# Learned estimates of DFT results (not first-principles results)

ML-HSE06 gives monoclinic RbLi₂TlCl₆ (rubidium lithium thallium chloride) [#8] an estimated minimum direct band gap with spin-orbit coupling of 3.5 eV.

ML-HSE06 gives orthorhombic Li₈As₂Te [#71] an estimated minimum direct band gap with spin-orbit coupling of 2.1 eV.

ML-HSE06 gives orthorhombic Pb₆O₄(BiO₃)(NO₃) [#59] an estimated minimum direct band gap with spin-orbit coupling of 2.8 eV.

ML-HSE06 gives orthorhombic SrGaH₅ (strontium gallium hydride) [#62] an estimated minimum direct band gap with spin-orbit coupling of 4.7 eV.

ML-HSE06 predicts that rhombohedral Ca₃Mg₄₅N₃₂ (calcium magnesium nitride) [#148] has an estimated minimum direct band gap with spin-orbit coupling of 2.5 eV.

ML-GW (G0W0 from r²SCAN) predicts that hexagonal In₂SiF₆ [#186] has an estimated minimum direct band gap with spin-orbit coupling of 6.3 eV.

ML-HSE06 predicts that tetragonal Cs₂HgTe₂ (cesium mercury telluride) [#139] has an estimated minimum direct band gap with spin-orbit coupling of 2.3 eV.

ML-r²SCAN+rVV10 gives monoclinic CsYTiS₄ (cesium yttrium titanium sulfide) [#11] an estimated minimum direct band gap with spin-orbit coupling of 2.4 eV.

ML-HSE06 predicts that monoclinic Ba₂Pt₃O₈ (barium platinum oxide) [#12] has an estimated minimum direct band gap with spin-orbit coupling of 2.6 eV.

ML-r²SCAN+rVV10 gives tetragonal barium bromide fluoride [#129] an estimated minimum direct band gap with spin-orbit coupling of 5.2 eV.

ML-r²SCAN+rVV10 predicts that monoclinic DyBr₂Cl [#13] (remark: 4f levels left out) has an estimated minimum direct band gap with spin-orbit coupling of 4.1 eV.

ML-r2SCAN gives KRb3Sn2H12O12 [P-1] an estimated minimum direct band gap with spin-orbit coupling of 4.2 eV.

ML-HSE06 gives monoclinic Zn₃As₂IrI₃Br₆ [#4] an estimated minimum direct band gap with spin-orbit coupling of 2.6 eV.

ML-r²SCAN+rVV10 gives tetragonal BaAl₂Te₄ (barium aluminum telluride) [#97] an estimated minimum direct band gap with spin-orbit coupling of 1.9 eV.

ML-HSE06 predicts that GdSbSiO6 [P312] has an estimated minimum direct band gap with spin-orbit coupling of 6.0 eV.

ML-r2SCAN gives orthorhombic Ba₄InNbO₈ (barium indium niobium oxide) [#65] an estimated minimum direct band gap with spin-orbit coupling of 3.7 eV.

ML-GW (G0W0 from r²SCAN) gives monoclinic La₁₂Cd₂HgSb₁₂Se₃ [#11] an estimated minimum direct band gap with spin-orbit coupling of 0.6 eV.

ML-r²SCAN+rVV10 gives monoclinic Cs₈Zr₃Cr₂Te₁₃ (cesium zirconium chromium telluride) [#12] an estimated minimum direct band gap with spin-orbit coupling of 0.7 eV.

ML-HSE06 predicts that orthorhombic dibismuth tritelluride [#44] has an estimated minimum direct band gap with spin-orbit coupling of 0.2 eV.

ML-r²SCAN+rVV10 gives AlC3N3H6O6 [P-1] an estimated minimum direct band gap with spin-orbit coupling of 4.3 eV.

ML-HSE06 gives orthorhombic potassium pyrotellurite [#46] an estimated minimum direct band gap with spin-orbit coupling of 3.6 eV.

ML-HSE06 predicts that SrReO4Cl [Pmn21] has an estimated minimum direct band gap with spin-orbit coupling of 4.8 eV.

ML-r²SCAN+rVV10 predicts that La2PdS5 [Pc] has an estimated minimum direct band gap with spin-orbit coupling of 0.7 eV.

ML-r2SCAN predicts that orthorhombic LaHF₄ [#63] has an estimated minimum direct band gap with spin-orbit coupling of 7.5 eV.